Surrogate-model predictions (not calculations).

Al0.5625In0.4375As/In0.125Al0.875As0.9375Sb0.0625 heterostructure, (001) orientation, at the in-plane lattice constant of InAs
functional: ML-HSE06 + SOC
remark: this method failed a lab check
CBM of In0.125Al0.875As0.9375Sb0.0625 relative to In0.4375Al0.5625As: 0.21 eV

Ag4SeF3 (space group I4/mmm)
functional: ML-r²SCAN
estimated energy gap: 0.00 eV

Ga0.41Sb0.3Se0.29 glass
functional: ML-r2SCAN+rVV10
remark: a learned potential made the glass
per-atom formation energy: -0.24 eV/atom

K2NaAlP2 (space group Ibam)
functional: ML-r²SCAN
isotope-pure κph at T = 300 K, averaged over directions (BTE, r2SCAN): 2.95 W/mK

LaSi13 (space group Imma)
functional: ML-r²SCAN
estimated energy gap: 0.00 eV

NiAl(110)–Sc2Si2O7(111) (thortveitite type) interface
functional: ML-r2SCAN+rVV10
remark: this method failed a lab check
work of separation (WoS): 0.82 J m⁻²

Zr (space group P63/mmc), isolated Fe solute atom
functional: ML-r²SCAN
solution enthalpy referenced to the pure solute element: 1.05 eV

Hf6Sc2Al11Cu3Ru2 (space group P1), (100) face
functional: ML-r²SCAN
vacuum work function: 4.15 eV

Mg0.375Hg0.625Te/Mg0.4375Cd0.5625Te heterostructure, (001) orientation, at the in-plane lattice constant of CdTe
functional: ML-HSE06 + SOC
remark: this method failed a lab check
CBM of Cd0.5625Mg0.4375Te relative to Hg0.625Mg0.375Te: 0.85 eV

phosphorus magnesium oxynitride glass (Mg/(P+Mg) = 0.09, N/(N+O) = 0.44)
functional: ML-r2SCAN+rVV10
remark: a learned potential made the glass
ρ: 2.84 g/cm3

K3BiO3 (space group P213)
functional: ML-r2SCAN+rVV10
bulk elastic modulus: 27.5 GPa

SiO2 with a Pd3Mo metal gate
functional: ML-r²SCAN
remark: a learned potential made the glass; this method failed a lab check
effective gate work function φm,eff: 4.54 eV